# Values estimated by a neural network for real and hypothetical materials

Within ML-r²SCAN+rVV10, Pa3S2Se (I4/mmm) is found to have a plasma energy ħω_p of 3.96 eV. Within ML-r2SCAN, Zn₄AgSc₅ (P4/mmm, #123) is found to have a plasma energy ħω_p of 4.06 eV. Within ML-r2SCAN, AuPb₆PtSn₂Hf₆ (Pmmn, #59) is found to have a plasma energy ħω_p of 3.50 eV. PdGeAs4 (C2/m) was studied in ML-r2SCAN, where its plasma energy ħω_p equals 4.83 eV. Nb₅N₄ (Amm2, #38) was studied in ML-r2SCAN, where its plasma energy ħω_p equals 3.50 eV. Rh₂FeCr (I4̄m2, #119) was studied in ML-r2SCAN, where its plasma energy ħω_p equals 4.54 eV. Au₂La₅C₂ (Pbam, #55) was studied in ML-r2SCAN, where its plasma energy ħω_p equals 1.85 eV. Within ML-r2SCAN, Y2Ir2In (Immm) is found to have a plasma energy ħω_p of 3.77 eV. Within ML-r2SCAN, Ga₄Ni₃Sr₃ (R3m, #160) is found to have a plasma energy ħω_p of 2.90 eV. Within ML-r²SCAN+rVV10, La3Ru2 (P-3m1) is found to have a plasma energy ħω_p of 3.49 eV. Within ML-r2SCAN, Zr₅AsP₃ (Cmcm, #63) is found to have a plasma energy ħω_p of 2.64 eV. Within ML-r2SCAN, AlGaPtSc (C2/m, #12) is found to have a plasma energy ħω_p of 3.97 eV.